These calculated values have been blurred a little, so none is exact.

In the case of In0.3125Al0.4375Ga0.25As0.8125Sb0.1875/In0.5Ga0.5As on InP(001), the electron barrier from the first layer into the second from approximate HSE06 with spin–orbit coupling is -0.6 eV.
Approximate dielectric-dependent hybrid with spin–orbit coupling | the SrZr$_{0.25}$Sn$_{0.75}$O$_3$–LaScO$_3$ heterointerface, pseudomorphic on SrZr$_{0.25}$Sn$_{0.75}$O$_3$(001) (remark: this method failed a lab check: barrier for electrons) | electron barrier from the first layer into the second | 1.14 eV
Density functional theory with approximate HSE06 with spin–orbit coupling puts the electron barrier from the first layer into the second for the Ge–Si$_{0.375}$Ge$_{0.625}$ heterointerface, pseudomorphic on Si$_{0.25}$Ge$_{0.75}$(001) at -0.08 eV.
At the approximate HSE06 with spin–orbit coupling level, the electron barrier from the first layer into the second for the Si$_{0.5}$Ge$_{0.5}$–Si$_{0.8125}$Ge$_{0.15625}$Sn$_{0.03125}$ heterointerface, pseudomorphic on Si$_{0.5}$Ge$_{0.5}$(110) is about -0.26 eV.
[approximate HSE06 with spin–orbit coupling] The electron barrier from the first layer into the second for the InP–In$_{0.8125}$Al$_{0.1875}$P heterointerface, pseudomorphic on In$_{0.8125}$Al$_{0.1875}$P(001) is about 0.37 eV.
Approximate HSE06 with spin–orbit coupling electron barrier from the first layer into the second for the In$_{0.25}$Al$_{0.75}$Sb–In$_{0.625}$Al$_{0.375}$Sb heterointerface, pseudomorphic on In$_{0.6875}$Ga$_{0.3125}$Sb(001): about -0.50 eV.
With approximate HSE06 with spin–orbit coupling, the electron barrier from the first layer into the second for the In$_{0.1875}$Ga$_{0.8125}$N–GaN heterointerface, pseudomorphic on ZnO(0001) is 0.44 eV.
The approximate HSE06 with spin–orbit coupling number for the electron barrier from the first layer into the second of Si0.40625Ge0.59375/Si on Ge(001) is about -0.43 eV.
Here the electron barrier from the first layer into the second for AlN/GaN on Al0.5Ga0.5N(0001) is given by approximate HSE06 with spin–orbit coupling as about -1.56 eV.
Q: What is the approximate dielectric-dependent hybrid with spin–orbit coupling electron barrier from the first layer into the second for the BaZr$_{0.25}$Ge$_{0.75}$O$_3$–PbHf$_{0.25}$Ti$_{0.75}$O$_3$ heterointerface, pseudomorphic on BaZr$_{0.25}$Ge$_{0.75}$O$_3$(001) (remark: this method failed a lab check: barrier for electrons)? A: -0.2 eV.
The approximate HSE06 with spin–orbit coupling data give the electron barrier from the first layer into the second for GaAs0.1875P0.8125/In0.125Ga0.875P on GaP(001) as about -0.31 eV.
For reference, the approximate HSE06 with spin–orbit coupling electron barrier from the first layer into the second for the Ge–Si$_{0.96875}$Ge$_{0.03125}$ heterointerface, pseudomorphic on Si$_{0.4375}$Ge$_{0.5625}$(001) is about -0.9 eV.
The short answer is that the approximate HSE06 with spin–orbit coupling electron barrier from the first layer into the second for AlP0.875Sb0.125/Cd0.125Mg0.875S0.875Te0.125 on Ge(110) (remark: this method failed a lab check: barrier for electrons) is about 0.36 eV.
Estimated electron barrier from the first layer into the second for the Al$_{0.9375}$Ga$_{0.0625}$As–MgSe heterointerface, pseudomorphic on GaAs$_{0.6875}$Sb$_{0.3125}$(110) (remark: this method failed a lab check: barrier for electrons) (approximate HSE06 with spin–orbit coupling): -0.35 eV.
Density functional theory with approximate dielectric-dependent hybrid with spin–orbit coupling puts the electron barrier from the first layer into the second for the KTaO$_3$–BiSc$_{0.5}$Lu$_{0.5}$O$_3$ heterointerface, pseudomorphic on KTaO$_3$(001) (remark: this method failed a lab check: barrier for electrons) at about 0.72 eV.
Turning to the LaScO$_3$–PbSnO$_3$ heterointerface, pseudomorphic on PbSnO$_3$(001) (remark: this method failed a lab check: barrier for electrons), the approximate dielectric-dependent hybrid with spin–orbit coupling electron barrier from the first layer into the second amounts to about -2.5 eV.
